# ML estimates for known or invented materials (not first-principles results)

Q: What does ML-DFT (r2SCAN) give for the (11-20) surface plane of rhombohedral hafnium aluminum carbide (HfAl$_{8}$C$_{7}$) in R3m, #160?
A: The surface formation energy is 2.04 J/m².

Q: What does ML-r²SCAN+rVV10 with HSE06 band edges give for the Au (001)/SrO (110) interface?
A: The electron Schottky barrier is 2.43 eV.